Machine-learning estimates, not calculations

crystal & theory & remark & work of separation (WoS) [J/m²] \\
\hline
Pnma SrNbO3(010) on P42/nmc HfO2(001) & ML-predicted r2SCAN+rVV10 & this method failed a lab check: work of separation & 1.5 \\
I4/mcm CoSn2(110) on P-31m Ta2N(0001) & ML-predicted r2SCAN+rVV10 & - & 3.9 \\